ML estimates for real and hypothetical materials:

With ML-DFT (r2SCAN), we obtain for L12 ScRh₃ a resistivity at 300 K of 14 μΩ cm.
With ML-DFT (PBEsol), we obtain for rhombohedral Hf₆C₂N₅ in #166 a resistivity at 300 K of 24 μΩ cm.
With ML-DFT (r2SCAN), we obtain for orthorhombic BaAu₂MnAs in #65 a resistivity at 300 K of 70 μΩ cm.
With ML-DFT (r2SCAN), we obtain for tetragonal MnCuSiS in #129 a resistivity at 300 K of 46 μΩ cm.
Calculations on orthorhombic LuAl₂O₄ in #63 with ML-DFT (r2SCAN) yield a resistivity at 300 K of 36 μΩ cm.
Calculations on monoclinic Ti₄GeN₃ in #15 with ML-DFT (r2SCAN) yield a resistivity at 300 K of 40 μΩ cm.
With ML-DFT (r2SCAN), we obtain for La3CoAl3Si2 in R3m a resistivity at 300 K of 92 μΩ cm.
With ML-DFT (r2SCAN), we obtain for tetragonal TiNbVP in #139 a resistivity at 300 K of 32 μΩ cm.
With ML-DFT (PBEsol), we obtain for rhombohedral Ti₈CN₄ in #166 a resistivity at 300 K of 45 μΩ cm.
Calculations on orthorhombic Ge₅CN₄ in #66 with ML-DFT (PBEsol) yield a resistivity at 300 K of 17 μΩ cm.
Calculations on monoclinic Tm₂IrSn₆ in #5 with ML-DFT (r2SCAN) yield a resistivity at 300 K of 42 μΩ cm.
Calculations on hexagonal Sm₂NiSb₂ in #194 with ML-DFT (r2SCAN) yield a resistivity at 300 K of 59 μΩ cm.
Calculations on tetragonal LaZn₁₁Ga₆CuAg in #107 with ML-DFT (r2SCAN) yield a resistivity at 300 K of 20 μΩ cm.
With ML-DFT (r2SCAN), we obtain for orthorhombic Mn₄AlB₅ in #63 a resistivity at 300 K of 39 μΩ cm.
Calculations on hexagonal Ni₁₂B₇PRu₄ in #180 with ML-DFT (PBEsol) yield a resistivity at 300 K of 53 μΩ cm.
With ML-DFT (r2SCAN), we obtain for LiGa6Ni2Mo in I4/mmm a resistivity at 300 K of 24 μΩ cm.
Calculations on monoclinic Zr₂₉Sb₆Au₂C₂₅ in #6 with ML-DFT (PBEsol) yield a resistivity at 300 K of 42 μΩ cm.
Calculations on Ca4IrPt in I422 with ML-DFT (r2SCAN) yield a resistivity at 300 K of 23 μΩ cm.
Calculations on rhombohedral Hf₂CN in #166 with ML-DFT (r2SCAN) yield a resistivity at 300 K of 11 μΩ cm.
Calculations on tetragonal UAu₂Si₂ in #139 with ML-DFT (PBEsol) yield a resistivity at 300 K of 61 μΩ cm.
Calculations on tetragonal Co₂TaGa in #139 with ML-DFT (PBEsol) yield a resistivity at 300 K of 37 μΩ cm.
Calculations on monoclinic Sc₆O₅ in #12 with ML-DFT (PBEsol) yield a resistivity at 300 K of 59 μΩ cm.
Calculations on CaPt3S in P4/nmm with ML-PBEsol with spin–orbit coupling yield a resistivity at 300 K of 60 μΩ cm.
With ML-PBEsol with spin–orbit coupling, we obtain for monoclinic Ge₂SbOsPb₂ in #5 a resistivity at 300 K of 121 μΩ cm.
With ML-DFT (PBEsol), we obtain for orthorhombic Zr₂GaSi₃ in #51 a resistivity at 300 K of 20 μΩ cm.
With ML-PBEsol with spin–orbit coupling, we obtain for hexagonal ScSi₄NiAu₂ in #189 a resistivity at 300 K of 27 μΩ cm.
Calculations on orthorhombic ScIr₂VB₈ in #69 with ML-DFT (r2SCAN) yield a resistivity at 300 K of 29 μΩ cm.
With ML-DFT (r2SCAN), we obtain for orthorhombic PrScGeSiH₂ in #38 a resistivity at 300 K of 31 μΩ cm.
Calculations on HfCo3P2 in C2/m with ML-DFT (PBEsol) yield a resistivity at 300 K of 94 μΩ cm.
Calculations on Ti9BeV2B19 in Pmm2 with ML-DFT (r2SCAN) yield a resistivity at 300 K of 11 μΩ cm.
Calculations on tetragonal ordered Hf₃.₅Zr₀.₅MoC₅ in #87 with ML-DFT (r2SCAN) yield a resistivity at 300 K of 47 μΩ cm.
With ML-DFT (r2SCAN), we obtain for orthorhombic Ti₁₅Sn₃Pt₂ in #60 a resistivity at 300 K of 176 μΩ cm.